Properties predicted by machine learning for possibly hypothetical materials.

Ca8Sr3BaS12 (R3, rhombohedral) by ML-r2SCAN+rVV10 => phonon free energy at 200 K 14 meV/atom
GaFeTe2P2Ir3Pt (F-43m, cubic) by ML-DFT-r2SCAN => phonon free energy at 200 K 9 meV/atom
Cd2SeO5 (C2/c, monoclinic) by ML-DFT-r2SCAN => phonon free energy at 200 K 50 meV/atom
DyNaCl4 (P-1, triclinic) by ML-r2SCAN+rVV10 => phonon free energy at 200 K 2 meV/atom
LiRb2PS5 (P1, triclinic) by ML-r2SCAN+rVV10 => phonon free energy at 200 K 15 meV/atom
In5As3Se3 (Pmm2, orthorhombic) by ML-DFT-r2SCAN => phonon free energy at 200 K -8 meV/atom
Zr7Ni2B13N6 (Fm-3m) by ML-DFT-r2SCAN => phonon free energy at 200 K 83 meV/atom
Sr4GeP4 (P42/nmc) by ML-r2SCAN+rVV10 => phonon free energy at 200 K 8 meV/atom
B3Al2Si4 (Cmcm, orthorhombic) by ML-DFT-r2SCAN => phonon free energy at 200 K 67 meV/atom
FeTlI3 (Pnma, orthorhombic) by ML-r2SCAN+U+rVV10 => phonon free energy at 200 K -35 meV/atom
PtSiO4 (Imma, orthorhombic) by ML-r2SCAN+rVV10 => phonon free energy at 200 K 85 meV/atom
ytterbium(II) iodide (P-3m1, trigonal) by ML-r2SCAN+rVV10 => phonon free energy at 200 K -35 meV/atom
TaZn6O8 (Fm-3m, cubic) by ML-DFT-r2SCAN => phonon free energy at 200 K 38 meV/atom
Sn3GeN (Pm-3m, cubic) by ML-DFT-r2SCAN => phonon free energy at 200 K -3 meV/atom
AgCu3CdTi2O8 (P1, triclinic) by ML-r2SCAN+U => phonon free energy at 200 K 43 meV/atom
zinc orthoarsenate (Cmce, orthorhombic) by ML-r2SCAN+U => phonon free energy at 200 K 57 meV/atom